Machine-learned estimates follow: all values approximate what the named method would give, and none is a calculation or measurement. Some random noise has been added.

At the estimated HSE06 level, the binding energy (neutral pair relative to its separate neutral parts, positive if bound) for a defect pair in rutile TiO2 with the S_i defect next to the O vacancy is 4.5 eV.
For reference, the estimated HSE06 pair binding energy (energy of the isolated neutral defects minus that of the neutral pair) for Ta substituting for Ti adjacent to As on the O sublattice in anatase TiO2 is 1.3 eV.
What does estimated HSE06 give for the neutral binding energy (referenced to the two isolated neutral defects, positive if pairing is favoured) of the O monovacancy and Sr occupying one Si site on neighbouring sites in Si2N2O (Cmc21)? 5.6 eV.
The table lists the estimated HSE06 pairwise binding energy for a defect pair in GaAs with an extra Al atom between lattice sites next to one O atom in place of a host As atom (remark: all defects neutral) as 2.4 eV.
Note on the F_i defect trapped at a vacancy left by a missing F atom in fluorite CaF2: neutral binding energy (referenced to the two isolated neutral defects, positive if pairing is favoured) with estimated HSE06 is 7.7 eV.
Result for the F-on-Se substitution directly beside a single W vacancy in bulk 2H-WSe2, estimated HSE06 level, binding energy (energy released when two neutral defects form a neutral pair): 1.8 eV.
The entry for an interstitial Mo atom in the first coordination shell of substitutional Ca on the Ce site in fluorite CeO2 records the estimated HSE06 neutral-pair binding energy as 3.3 eV.
Property: binding energy (energy released when two neutral defects form a neutral pair); system: substitutional Ba on the Mo site as a nearest neighbour of an empty Se lattice site in monolayer MoSe2; estimated HSE06 value: about 3.65 eV.
Applied to a complex of one Mn atom in place of a host Zn atom and the Zr_Zn substitutional defect at nearest-neighbour separation in ZnO, estimated HSE06 gives the binding energy (separated minus paired, all defects neutral) as 0.1 eV.
The value we adopt for the estimated HSE06 association energy (energy released on pairing, with all species neutral) of an extra Li atom between lattice sites adjacent to Mg on the Si sublattice in 3C-SiC is 2.6 eV.
For In2O3 with Ni occupying one In site sitting right next to an interstitial Pd atom, we find the estimated HSE06 pair dissociation energy (energy needed to split the neutral pair into isolated neutral defects) to be 1.1 eV.
The short answer is that the estimated HSE06 defect binding energy (pair and separate parts all uncharged, positive means bound) for the Ni_i defect in the first coordination shell of a single P atom replacing Si in orthorhombic Si2N2O is 1.54 eV.
The estimated HSE06 result for the defect binding energy (pair and separate parts all uncharged, positive means bound) of Fe at an interstitial site and interstitial F side by side in polar orthorhombic HfO2 is 4.8 eV.
The table lists the estimated HSE06 binding energy (drop in energy from two distant neutral defects to one neutral pair) for Sn on the C sublattice and Hf on a host lattice site on neighbouring sites in diamond as about -0.6 eV.
